Surrogate-model predictions

With surrogate HSE06 hybrid DFT, we obtain for the Be_{B}–Li_{B} center in hexagonal boron nitride a binding energy (positive if they attract) (Fermi level at the conduction band's bottom) of -1.96 eV.
Calculations on the C_{O}–Lu_{Mg} center in rocksalt magnesium oxide with ML-HSE06 hybrid DFT (remark: shallow levels aren't counted) yield a transition level below conduction band (+7/+5) of 6.14 eV.
With ML-HSE06 hybrid DFT, we obtain for the Nb_{Ga}–Sn_{Ga} center in β-gallium oxide (space group C2/m) a binding energy (positive if they attract) (Nb_Ga(+2) + Sn_Ga(+1) → Nb_Ga–Sn_Ga(+3)) of -0.66 eV.
Calculations on the Ca_{In}–Zr_{In} center in bixbyite indium oxide (space group Ia-3) with ML-HSE06 hybrid DFT yield a binding energy (positive if they attract) (Ca_In(0) + Zr_In(+1) → Ca_In–Zr_In(+1)) of 0.25 eV.
Calculations on the Ga_{i}–Ga_{i} center in hexagonal gallium nitride with estimated HSE06 hybrid DFT (remark: shallow levels aren't counted) yield a transition level above valence band (+4/+2) of 1.23 eV.
With ML-estimated r2SCAN meta-GGA, we obtain for Ag_{i} migration in zincblende zinc selenide (space group F-43m) (2+ charge state) a migration barrier of 0.39 eV.
With surrogate HSE06 hybrid DFT, we obtain for the Pd_{Si}–Sb_{Si} center in diamond cubic silicon (space group Fd-3m) a binding energy (positive if they attract) (Pd_Si(-1) + Sb_Si(+1) + e⁻ → Pd_Si–Sb_Si(-1)) of 0.69 eV.
Calculations on the Re_{Hf}–Te_{O} center in monoclinic hafnium oxide (space group P21/c) with estimated HSE06 hybrid DFT yield a binding energy (positive if they attract) (between neutral defects) of 1.06 eV.
With estimated HSE06 hybrid DFT, we obtain for N on O's site next to interstitial C in rhombohedral LaAlO3 (space group R-3c) a binding energy (positive if they attract) (N_O(-1) + C_i(+2) → N_O–C_i(+1)) of 2.19 eV.
Calculations on As on C's site next to Pd on C's site in C (space group Fd-3m) with ML-estimated HSE06 hybrid DFT (remark: shallow levels aren't counted) yield a transition level above valence band (+2/+1) of 0.05 eV.
With estimated HSE06 hybrid DFT, we obtain for the Re_{Hf}–Li_{i} center in ordered Hf0.5Zr0.5O2 (space group Pc) (chemically ordered alloy) a binding energy (positive if they attract) (Re_Hf(0) + Li_i(+1) → Re_Hf–Li_i(+1)) of 0.17 eV.
Calculations on the Te–vacancy pair moving on the O sublattice in rutile titanium dioxide (space group P42/mnm) (2+ charge state) with estimated r2SCAN meta-GGA yield a migration barrier of 2.17 eV.